# Learned estimates of DFT results for real and hypothetical materials (not simulated directly)

[ML-r2SCAN] RaCaO2 [Pnma]: vibrational Helmholtz free energy at 100 K = 38.4 meV/atom
[ML-r2SCAN+rVV10] ordered Ca3Al0.5Ga0.5P3 [P-1, no. 2]: vibrational Helmholtz free energy at 100 K = 36.2 meV/atom
[ML-r2SCAN+rVV10] TlScS2 [R-3m, no. 166]: vibrational Helmholtz free energy at 100 K = 25.0 meV/atom
[ML-r2SCAN] Nb4S5 [P42/nmc, no. 137]: vibrational Helmholtz free energy at 100 K = 44.1 meV/atom
[ML-r2SCAN+U] CsCuO2 [I41/amd, no. 141]: vibrational Helmholtz free energy at 100 K = 48.5 meV/atom
[ML-r2SCAN] Cs6Al3V6GaO24 [Pna21]: vibrational Helmholtz free energy at 100 K = 65.3 meV/atom
[ML-r2SCAN] Ba4PtZr2O10 [Cmce]: vibrational Helmholtz free energy at 100 K = 50.3 meV/atom
[ML-r2SCAN+rVV10] Ba3In2P4 [Pnnm, no. 58]: vibrational Helmholtz free energy at 100 K = 22.3 meV/atom
[ML-r2SCAN+rVV10] CsCeS2 [R-3m, no. 166]: vibrational Helmholtz free energy at 100 K = 19.3 meV/atom
[ML-r2SCAN+rVV10] Ca3In2P4 [P-1, no. 2]: vibrational Helmholtz free energy at 100 K = 30.7 meV/atom
[ML-r2SCAN+U+rVV10] Mg3In2F8 [C2/m, no. 12]: vibrational Helmholtz free energy at 100 K = 46.5 meV/atom
[ML-r2SCAN] Ca3Mg2Fe2O5Se2 [I4/mmm, no. 139]: vibrational Helmholtz free energy at 100 K = 48.0 meV/atom
[ML-r2SCAN] K2SnGe2O7 [C2/c]: vibrational Helmholtz free energy at 100 K = 63.6 meV/atom
[ML-r2SCAN] Y6NbSe8 [Fm-3m]: vibrational Helmholtz free energy at 100 K = 20.6 meV/atom
[ML-r2SCAN] Ti2MnIn [Fm-3m]: vibrational Helmholtz free energy at 100 K = 27.7 meV/atom
[ML-r2SCAN+U] cubic double perovskite Sr2CrTaO6: vibrational Helmholtz free energy at 100 K = 60.3 meV/atom